Estimates, from a fitted model

For each compound: ML-estimated band gap [eV]; ML-estimated Debye temperature [kelvin]; ML-estimated formation enthalpy [eV/atom]
Li2PSe3 (P321) | 2.6, 227, -0.86
Sn0.02Ge0.98Se | 1.1, 220, -0.28
Si0.39Ge0.61 | 1.0, 439, -0.04
BaErCuO3 | 3.2, 302, -2.81
Hg3S2I1.8Br0.2 | 2.3, 111, -0.34
LiCdSb | 0.62, 241, -0.44
CuGaS1.68Se0.32 | 2.3, 330, -0.71
Li3Tl6Ga9Pt2Se20 | 1.8, 182, -0.71
Cs2Y2PdSe6 | 1.4, 176, -1.50
KCuSnSe1.8S1.2 | 1.3, 196, -0.72
GaSbSe9Tb4 | 1.5, 229, -1.56
GdMn0.3Cu0.7B5O10 | 3.6, 636, -2.75
LiEuCl3 | 3.5, 245, -2.50
NaSb0.9Cr0.1Se3 | 1.3, 158, -0.53
Gd3TeBr3O6 | 3.5, 262, -2.69
Be0.95Cd0.05S | 4.3, 617, -1.17
CsZnAsSe3 | 1.9, 152, -0.76
Ga0.938In0.062As0.04Sb0.96 | 0.64, 266, -0.21
Mg3PSe4Cl | 2.8, 247, -1.16
Hg2GaAgO4 | 1.8, 184, -0.91
Na2In2Si0.6Ge0.4S6 | 3.2, 222, -0.97
CsIn3Sb4Se2S9 | 1.8, 188, -0.55
GdSI | 3.6, 170, -2.05
Rb3Hf2Ta5S18 (Cc) | 1.5, 189, -1.31